At the ML-r2SCAN+rVV10 level, Tl₂US₃ [No. 11] shows an energy offset ΔE to the next same-spin valence band of 0.048 eV.

At the ML-r2SCAN+U+rVV10 and HSE06 level, ordered Na₀.₂₅Li₀.₇₅UGaBr₆ [No. 33] shows an ionic contribution to the dielectric constant of 4.55.

At the ML-DFT-r2SCAN level, CaAu₄Si₂ [No. 65] shows a D(EF) of 0.304 per eV per atom.

According to ML-r2SCAN+U, MnAs3(PO4)6 [P1] has a saturation magnetisation μ_0M_s of 0.097 T.